Surrogate-model predictions

ML-predicted r2SCAN+rVV10 predicts that the MnTe(0001) (P63/mmc)/CaZn2P2(0001) (P-3m1) interface has a work of separation W_sep of 0.46 J/m2.
ML-predicted r2SCAN+rVV10 predicts that Pb(001) on MgTiO3(10−14) (ilmenite structure) (remark: this method failed a lab check: a work of adhesion's change between two substrates) has a work of separation W_sep of 0.41 J/m2.
ML-predicted r2SCAN+rVV10 gives the TbZn(111) (Pm-3m)/KErTe2(10-14) (R-3m) interface (remark: this method failed a lab check: work of separation) a work of separation W_sep of 1.38 J/m2.
ML-predicted r2SCAN+rVV10 gives Pnma BaCl2(001) on Fm-3m K2O(111) a work of separation W_sep of 0.82 J/m2.